Surrogate-model predictions

Compound & Theory & Remark & Ideal work of separation [J m-2] \\
\hline
hexagonal VP(10-10)/cubic TbHg(111) interface & surrogate r2SCAN+rVV10 & - & 2.6 \\
Ir(001) on V$_2$O$_5$(001) & surrogate r2SCAN+rVV10 & this method failed a lab check: a work of adhesion's change between two substrates & 1.2 \\
Pm-3m KMgF3(100) on I-42d CaGeN2(001) & surrogate r2SCAN+rVV10 & - & 1.3 \\
monoclinic CuAl(001)/NaCl-type GdSb(100) interface & surrogate r2SCAN+rVV10 & - & 1.7 \\
cubic Sc$_3$InN(110)/cubic TbHg(100) interface & surrogate r2SCAN+rVV10 & - & 2.6 \\
Sr(001) on SrHfO$_3$(001) & surrogate r2SCAN+rVV10 & this method failed a lab check: a work of adhesion's change between two substrates & 1 \\
Immm V3B4(001) on P63/mmc TiSe(10-10) & surrogate r2SCAN+rVV10 & - & 2.8 \\
tetragonal Pt$_2$Si(101)/tetragonal Ba$_2$HfS$_4$(001) interface & surrogate r2SCAN+rVV10 & this method failed a lab check: work of separation & 1 \\
cubic AlP(110)/hexagonal WSe$_2$(0001) interface & surrogate r2SCAN+rVV10 & - & 0.2 \\
cubic LaPt$_2$(110)/orthorhombic GdScO$_3$(001) interface & surrogate r2SCAN+rVV10 & this method failed a lab check: work of separation & 1.9 \\
cubic CaF$_2$(111)/monoclinic HfSe$_3$(10-1) interface & surrogate r2SCAN+rVV10 & - & 0.4 \\
Zr(0001) on LaAlO$_3$(11−20) & surrogate r2SCAN+rVV10 & this method failed a lab check: a work of adhesion's change between two substrates & 2.3 \\